Ba2NBr (space group R-3m) | ML-r2SCAN and r2SCAN+rVV10 | clamped-ion dielectric permittivity ε(∞) 4.98
Ti7RuO16 (space group P2_1/m, No. 11) | ML-r²SCAN | ε_∞ (r2SCAN) 7.56
Sc6Ti3B2O18 (space group C2/c, No. 15) | ML-r2SCAN and HSE06 | clamped-ion dielectric permittivity ε(∞) 4.36
KLaS2 (space group R-3m, No. 166) | ML-r²SCAN | clamped-ion dielectric permittivity ε(∞) 4.38
CrTaO4 (space group P-1, No. 2) | ML-HSEsol | clamped-ion dielectric permittivity ε(∞) 5.05
Mg2HfZrN4 (space group R-3m, No. 166) | ML-r²SCAN | ε_∞ (r2SCAN) 7.40
Sc2SnTe4 (space group C2/m, No. 12) | ML-r²SCAN | clamped-ion dielectric permittivity ε(∞) 14.1
cubic RbSrCl3 | ML-HSE06 | clamped-ion dielectric permittivity ε(∞) 2.39
BaFe4PtF12 (space group P-31m, No. 162) | ML-r2SCAN+U and HSE06 | clamped-ion dielectric permittivity ε(∞) 2.55
SrMg2CrN4 (space group Pmn2_1, No. 31) | ML-HSE06 | clamped-ion dielectric permittivity ε(∞) 5.19
CsLi2P3O9 (space group P4/mbm, No. 127) | ML-r²SCAN | clamped-ion dielectric permittivity ε(∞) 2.37
Mg4GeSe5 (space group Ibca, No. 73) | ML-HSE06 | clamped-ion dielectric permittivity ε(∞) 7.88
ScGa3N4 (space group Amm2) | ML-r²SCAN | ε_∞ (r2SCAN) 5.90
NaLiGeBr4 (space group P2_1/c, No. 14) | ML-HSE06 | clamped-ion dielectric permittivity ε(∞) 3.72
ZnZr(PO4)2 (space group I-4m2, No. 119) | ML-r2SCAN+U and HSE06 | clamped-ion dielectric permittivity ε(∞) 3.34
TlIO3 (space group Pnma, No. 62) | ML-HSE06 | clamped-ion dielectric permittivity ε(∞) 4.15
FrBaF3 (space group C2/m, No. 12) | ML-r2SCAN+U and HSE06 | clamped-ion dielectric permittivity ε(∞) 2.25
Cu3InGaO6 (space group R3m, No. 160) | ML-r²SCAN | clamped-ion dielectric permittivity ε(∞) 5.39
PAs2S4 (space group P4/nnc, No. 126) | ML-r²SCAN | clamped-ion dielectric permittivity ε(∞) 5.19
Tl2ScInS4 (space group C2/m, No. 12) | ML-r²SCAN | clamped-ion dielectric permittivity ε(∞) 8.4
Zn4MgTe5 (space group I-4) | ML-r2SCAN and r2SCAN+rVV10 | clamped-ion dielectric permittivity ε(∞) 7.12
Sr3PtO5 (space group I4/mcm, No. 140) | ML-HSE06 | clamped-ion dielectric permittivity ε(∞) 4.38
CdGa2SnN4 (space group I-42m, No. 121) | ML-r²SCAN | ε_∞ (r2SCAN) 7.20
Na(H3PO4)(HSeO4) (space group P2_1, No. 4) | ML-HSE06 | clamped-ion dielectric permittivity ε(∞) 2.32
Al2Si3As3H12Ir3 (space group P2_1, No. 4) | ML-r²SCAN | ε_∞ (r2SCAN) 6.98
La2(CN2)NI (space group Cmmm, No. 65) | ML-r²SCAN | clamped-ion dielectric permittivity ε(∞) 5.22
Cd2SiS3 (space group Cmc2_1, No. 36) | ML-r²SCAN | ε_∞ (r2SCAN) 6.20
Y2Be2SiO7 (space group C2/c, No. 15) | ML-r²SCAN | ε_∞ (r2SCAN) 3.39
Ba2LaSbO6 (space group C2/m, No. 12) | ML-r²SCAN | clamped-ion dielectric permittivity ε(∞) 4.01
YNO4 (space group Imma) | ML-HSE06 | clamped-ion dielectric permittivity ε(∞) 2.88
CaMo2O7 (space group P21/m) | ML-r2SCANh | clamped-ion dielectric permittivity ε(∞) 3.03
La9Al10Ga5O36 (space group Pna21) | ML-r²SCAN | clamped-ion dielectric permittivity ε(∞) 3.84